Estimated by a model fitted to DFT

At the ML-estimated HSE06 level, As on O's site next to La on Hf's site in monoclinic HfO2 shows a binding energy for As_O(-1) + La_Hf(-1) → As_O–La_Hf(-2) of -0.03 eV. At the ML-predicted HSE06 level, P replacing a Ga atom paired with a F_i interstitial in beta-Ga2O3 (C2/m) shows a binding energy at E_F = the host's own trapped hole's level of -0.54 eV.